- ErMg (100) on top of ε-GaSe (0001): ML-r²SCAN+rVV10 with HSE06 band edges (remark: this method failed a lab check; 4f levels left out) electron barrier 1.41 eV
- amorphous Zn57Ga18Si18Zr7 oxide: ML-r²SCAN (remark: a learned potential made the glass) static dielectric constant 11.3
- scandium in contact with InGaP₂ (110): ML-r²SCAN interface energy -3.48 J/m²
- LaHf₄Au₅ (1 0 2) surface (P4/mmm, No. 123): ML-r²SCAN+rVV10 work function 3.87 eV